Estimates from a network trained on simulations for materials that may not exist:

According to ML-r2SCAN+rVV10, bilayer VOsTe4 (remark: this method failed a lab check) has a separation work of 0.373 J/m^2.
At the ML-r2SCAN+rVV10 level, the Sr₂FeO₃Cl bilayer (remark: this method failed a lab check) shows a separation work of 0.349 J/m^2.
According to ML-r2SCAN meta-GGA, Sn₄Ni₄Sr₃ (#217) has a shear modulus of elasticity of 33.6 GPa.
At the ML-r2SCAN+rVV10 with HSE06 band edges level, Fm-3m PbS(111) on P41212 MgAs4(100) shows a valence-band offset (PbS minus MgAs₄) of 0.27 eV.
At the ML-r2SCAN with HSE06 band edges level, Cl on O's site in Ba2TiO4 (P21/c) (remark: further charges may be stable) shows a (0/-1) acceptor level above the valence band of 5.08 eV.
According to ML-HSE06 + spin-orbit coupling, the AlGaN (6.25% Al)/InN heterojunction, strained to GaN (0001) (remark: this method failed a lab check) has a conduction-band offset (InN minus Al₀.₀₆₂₅Ga₀.₉₃₇₅N) of -1.43 eV.
According to ML-r2SCAN+rVV10, amorphous 54.8Ta₂O₅-37.5La₂O₃-7.7ZrO₂ (mol%) (remark: a learned potential made the glass) has a Young modulus of 87 GPa.
According to ML-r2SCAN+rVV10, Cmce CoGe2(201) on Pnma GeSe(100) (remark: this method failed a lab check) has an interface separation energy of 0.86 J/m^2.
According to ML-r2SCAN with HSE06 band edges, TaB₂ deposited on Si(001), with segregated Te (remark: this method failed a lab check) has an n-SBH of 0.31 eV.
At the ML-HSE06 hybrid DFT level, CaAl3NOF12 (R3m) shows an estimated VBM–CBM gap of 4.18 eV.
According to ML-r2SCAN meta-GGA, LaSn in contact with ZrO₂ (remark: a learned potential made the glass; this method failed a lab check) has an effective work function of the metal on the dielectric of 3.57 eV.
At the ML-r2SCAN with HSE06 band edges level, a vanadium atom occupying a Ti lattice site in Sn₇Ti₃O₂₀ (#65) (in the growth limit that most favours this defect) (remark: further charges may be stable) shows a formation energy (EF = Eg/2) of 0.21 eV.
At the ML model of the study of adsorption in HSE06+D4 (starting from r2SCAN+rVV10's structures) level, the (101) surface of NiAl₂Hf₇Te₇S₁₁ (#2) shows an adsorption energy E_ads of CO calculated using HSE06 with the D4 dispersion correction of -0.96 eV.
At the ML-r2SCAN meta-GGA level, a neutral Ga vacancy in GdGaO3 (Pnma) (Ga-rich) shows a formation enthalpy of 9.34 eV.
According to ML-r2SCAN meta-GGA, SrSm2CuO5 (Pnma) has a shear modulus of elasticity of 63 GPa.
At the ML-r2SCAN meta-GGA level, Hf₂Ge₃N₄ (#1) shows an electrical resistivity at 300 K of 31.3 μΩ-cm.